Estimates from a network trained on simulations for materials that may not exist (not calculations):

Crystal	Symmetry	System	Theory	Remark	Formation energy with the Fermi level at midgap [eV]
MoAlBiO6	Ima2	tin incorporated on the bismuth sublattice (Sn(Bi)), under the most favorable growth conditions for the defect	ML-r2SCAN with HSE06 band edges	further charges may be stable	1.27